Estimated by a model fitted to DFT

Pm-3m YAg(100) on R-3m NaHoS2(10-14) | ML-predicted r²SCAN+rVV10 (remark: this method failed a lab check: work of separation) | W_sep 1.54 J m⁻²
B2 ErMg(110)/orthorhombic NaAlF4(010) | ML-predicted r²SCAN+rVV10 (remark: this method failed a lab check: work of separation) | W_sep 0.93 J m⁻²
cubic TiRu(100)/cubic Rb2PtCl6(100) | ML-predicted r²SCAN+rVV10 (remark: this method failed a lab check: work of separation) | W_sep 0.97 J m⁻²
tetragonal Sn(110)/bcc V(110) | ML-predicted r²SCAN+rVV10 | W_sep 2.83 J m⁻²
Pm-3m LaCd(100) on P4/nmm ZrS(001) | ML-predicted r²SCAN+rVV10 | W_sep 1.39 J m⁻²
orthorhombic SrCaGe(101)/cubic Ar(111) | ML-predicted r²SCAN+rVV10 | W_sep 0.11 J m⁻²
Sr-terminated cubic perovskite-type SrMoO3(001)–Mo(110) interface | ML-predicted r²SCAN+rVV10 (remark: this method has passed no lab check, and failed one on pairs that react) | W_sep 1.29 J m⁻²
orthorhombic OsAs2(010)/L-Mg2NF(101) | ML-predicted r²SCAN+rVV10 | W_sep 0.96 J m⁻²
cubic AlP(111)B/cubic GaAs(111)A | ML-predicted r²SCAN+rVV10 | W_sep 2.68 J m⁻²
cubic Ca(111)/tetragonal VNi3(001) | ML-predicted r²SCAN+rVV10 | W_sep 2.5 J m⁻²
Pnma Cr3C2(001) on Pnma PtGe(101) | ML-predicted r²SCAN+rVV10 | W_sep 3.42 J m⁻²
Pnma BeAl2O4(100) on C2/c SrAl4O7(100) | ML-predicted r²SCAN+rVV10 | W_sep 1.9 J m⁻²
cubic Ir(111)/cubic Na2Se(111) | ML-predicted r²SCAN+rVV10 (remark: this method failed a lab check: work of separation) | W_sep 0.83 J m⁻²
α-Ti3SiC2(0001)/cubic VH2(111) | ML-predicted r²SCAN+rVV10 | W_sep 4.53 J m⁻²
rhombohedral Bi4Se3(0001)/rhombohedral GeSb2Te4(0001) | ML-predicted r²SCAN+rVV10 (remark: this method failed a lab check: work of separation) | W_sep 0.4 J m⁻²
orthorhombic Pt3Ge2(100)/scheelite-type SrZnF4(112) | ML-predicted r²SCAN+rVV10 (remark: this method failed a lab check: work of separation) | W_sep 0.86 J m⁻²